Surrogate-model predictions

When the titanium nitride (001)–rutile-structured titanium dioxide (101) interface is calculated with ML-predicted r²SCAN+rVV10 (remark: this method failed a lab check: a work of adhesion's change between two substrates), the interface separation energy is 1.17 J/m².